Estimates from a network trained on simulations for known or invented materials

We ran ML-r2SCAN and r2SCAN+rVV10 on CdBe2Te3 [Cc, #9] and found that its sub-bandgap reflectance is 0.209.
When H(i) in AlInCu2S4 [I-4, #82] (optimal growth conditions for forming the defect) is calculated with ML-r2SCAN with HSE06 band edges (remark: further charges may be stable), the formation energy E_f of the defect with charge +1 for a Fermi level at the top of the valence band is 0.70 eV.
We ran ML-r2SCAN on ZnP2 [P2_1/c, #14] and found that its IR intensity of the most intense mode is 56 km/mol.
When SnZn5Al4Ba2 [C2/m, #12] is calculated with ML-r2SCAN, the interband ε2 at 1.25 eV is 35.2.
When Sc5Zr2BaTe3S6 [P-6m2, #187] is calculated with ML-r2SCAN+rVV10, the reflectivity at the bottom of the spectral dip is 23.7 %.
When CuIrRhSi [F-43m, #216] is calculated with ML-r2SCAN, the R at λ = 550 nm is 50.8 %.
We ran ML-r2SCAN on SrRb2P4O12 [I-4, #82] and found that its modulus of elasticity in tension is 51 GPa.
We ran ML-r2SCAN on PdCa14Ta [Cmmm, #65] and found that its CIE L* is 85.3.
We ran ML-HSE06 on Ir3Ca2SO7 [P31c, #159] and found that its electronic polarisability is 26.9 Å³ per formula unit.
When LaBi3O6 [P2/c] is calculated with ML-r2SCAN+rVV10, the energy separation between the two highest valence bands is 0.043 eV.
We ran ML-r2SCAN+rVV10 on TiCoS2 [P-4m2, #115] and found that its magnetic moment is 0.166 μB/atom.
We ran ML-r2SCAN on Ni10Ge12PtAu [Cmmm, #65] and found that its interband ε2 at 1 eV is 32.8.
We ran ML-r2SCAN on Sn2BaRb2O6 [I4/mmm, #139] and found that its effective hole mass along the crystallographic c axis is 13.2 m₀.
When Ca(Li) in Li2Ca2S3O12 [Pbcn, #60] (optimal growth conditions for forming the defect) is calculated with ML-r2SCAN with HSE06 band edges (remark: further charges may be stable), the formation energy E_f of the defect with charge +1 for a Fermi level at the top of the valence band is -2.25 eV.
We ran ML-r2SCAN on Sr4HfCrMoIr9 [P-3] and found that its unscreened intraband plasma energy is 2.71 eV.
When CoSiSe [P21/c] is calculated with ML-r2SCAN+rVV10 shifted to the HSE06 gap, the static refractive index n(0) is 4.42.
We ran ML-r2SCAN on Mg2BaP2 [P-3m1, #164] and found that its modulus of elasticity in tension is 98 GPa.
We ran ML-r2SCAN on Y14Sn42Te4Pd3Pt7 [P4/mmm, #123] and found that its unscreened intraband plasma energy is 3.26 eV.
When SrSnMoO5 [C2/c] is calculated with ML-r2SCAN+U, the predicted volume deformation potential of the minimum direct band gap is 0.82 eV.
When Hf2Ta2V4Co6W5 [P4/mmm] is calculated with ML-r2SCAN, the formation enthalpy with spin-orbit coupling is -0.10 eV/atom.
We ran ML-r2SCAN on PdNb2Mo [P4mm, #99] and found that its interband ε2 at 0.5 eV is 82.
We ran ML-r2SCAN on Sn3ScSr2 [Fmmm, #69] and found that its mean imaginary part of the interband dielectric function from 800 to 2500 nm is 17.6.
We ran ML-r2SCAN on Hf4Zn3Si9Ru4 [P2/c] and found that its largest atomic magnetic moment is 0.176 μ_B.
When Fe2Ga3PtCa3 [P-62m, #189] is calculated with ML-r2SCAN, the energy of cohesion is 3.69 eV/atom.
We ran ML-r2SCAN on Rh5MgGd2B2 [P4/mbm, #127] and found that its solar absorptivity of the opaque material is 45.7 %.
We ran ML-r2SCAN on NiAg2Ge [P4/nmm] and found that its maximum Drude plasma frequency is 6.36 eV.
When ZrVCP [P-3m1] is calculated with ML-r2SCAN, the sound velocity vT (shear mode) is 4.91 km s⁻¹.
We ran ML-r2SCAN on CoSc3C [Cmcm, #63] and found that its ħω_p,min is 0.87 eV.
We ran ML-r2SCAN on NbMg2N3 [Ccc2, #37] and found that its hydrostatic charge coefficient dh (absolute value) is 10.50 pC/N.
When Ir3MgMo2 [Cmmm, #65] is calculated with ML-r2SCAN, the optical dielectric constant (imaginary part, 633 nm) is 36.1.
When Pt5Mo8C5 [P-3m1, #164] is calculated with ML-r2SCAN, the maximum Drude plasma frequency is 5.03 eV.
When Fe2Mn3CaH12 [P-4m2, #115] is calculated with ML-r2SCAN, the magnetisation μ0M is 0.064 T.